| compound | symmetry | theory | remark | result |
|---|---|---|---|---|
| CScSnTa | #186 | ML-DFT (r2SCAN) | - | cohesive energy with spin-orbit coupling 6.24 eV/atom |
| film of YGe (010) (Cmcm) on PbTiO3 (100) (P4mm) | - | ML-r2SCAN+rVV10 | - | shortest distance across 2.24 Å |
| FrLaO8Se2 | #147 | ML-r2SCAN + SOC | - | valence spin splitting coefficient α 0.0000 eV Å |
| Al6CuSc2 | #65 | ML-DFT (r2SCAN) | probably metallic, and in good metals electrons carry most of the heat | minimum lattice thermal conductivity 1.35 W/(m K) |
| IrRu2W | #123 | ML-DFT (r2SCAN) | - | interband ε2 (0.75 eV) 47.0 |
| Nb4RhSb3Sr2 | #115 | ML-DFT (r2SCAN) | - | cohesive energy with spin-orbit coupling 4.71 eV/atom |
| V3PdC2 | P63/mmc | ML-DFT (r2SCAN) | - | lowest plasmon 11.2 eV |
| In3SrZn | #160 | ML-DFT (r2SCAN) | - | resistivity times mean free path 20.5 ×10⁻¹⁶ Ω m² |
| AuB36Hf3Si9 | #160 | ML-r2SCAN shifted to the HSE06 gap | - | refractive index at 589 nm 3.73 |
| RbAg2Mg2Cl7 | P-4m2 | ML-r2SCAN + SOC | - | valence spin splitting coefficient α 0.0675 eV Å |
| ZrSi2 (010) (Cmcm) deposited on SrWO4 (001) (I4_1/a) | - | ML-r2SCAN+rVV10 with HSE06 band edges | this method failed a lab check | hole barrier 5.03 eV |
| B2GaRu5Zr2 | #127 | ML-DFT (r2SCAN) | - | absorption of a small sphere in water (700 to 1350 nm) 5.55 μm²/μm³ |